Estimated by a model fitted to DFT

| crystal | functional | remark | interfacial work of separation [J/m^2] |
|---|---|---|---|
| Co (0001) on Al-terminated Ti3AlC2 (0001) | ML-estimated r2SCAN+rVV10 | this method has passed no lab check, and failed one on pairs that react | 3.82 |